Estimates, from a fitted model

Columns: ML-estimated heat conductivity [W m⁻¹ K⁻¹]; ML-estimated formation enthalpy [eV/atom]; ML-estimated Debye temperature [K]; ML-estimated shear modulus [GPa]
Li6YLuCo2Cl16: 1.1 -2.0 259 13.6
Ag₀.₈Cu₀.₂GaTe₂: 1.5 -0.32 190 19.0
Sm₃Fe₅O₁₂ garnet: 5.1 -2.6 504 70
Al₅AgS₈: 2.3 -1.2 341 23.7
Fe0.97Zn0.03Te: 3.3 -0.13 187 19.2
HgGeBAs₃: 2.3 -0.01 267 38.2
Mg₀.₉₉Be₀.₀₁Te: 6.2 -1.1 201 12.8
SrZn₃Cd₂Sb₄: 1.1 -0.34 196 17.7
FeCuP: 4.8 -0.33 406 69
InTl: 51 -0.03 86.4 5.4
Hf4Sb3: 5.4 -0.68 242 56
SrLu₂Se₄: 1.8 -2.1 222 29.4
Tl₃Zn₂S₄: 0.78 -0.60 170 15.4
Nb0.9Ti0.1FeSb: 10 -0.34 382 85
Na₂Cu₂SeO₆: 2.4 -1.3 346 24.0
CsBaF₃: 1.5 -3.6 220 16.1
Y₂GeSO₈ (I4̄): 4.6 -2.8 523 61
La₃FeSe₆: 1.1 -1.8 225 25.1
Ba₄Zr₃Te₃S₇: 0.8 -2.0 238 27.4
PrOPSe₂: 1.4 -1.8 224 22.5
NaGeAsS₄ (Pnnm): 1.2 -0.60 225 11.0
Cs₇Te₃Cl₁₉: 0.48 -1.5 138 6.5
BaIrS3: 1.6 -1.2 235 28.7
Na₃GaO₃: 3.3 -2.0 424 27.8